Values estimated by a neural network for real and hypothetical materials (not simulated directly).

Formula & Space group & System & Theory & Result \\
\hline
Zr6VC6N & R-3 & (3-2-12) surface & ML-r2SCAN & surface energy 1.53 J/m2 \\
Cu2 Ga1 Se3(001) & #44 & - & ML-r2SCAN & work function 5.61 eV \\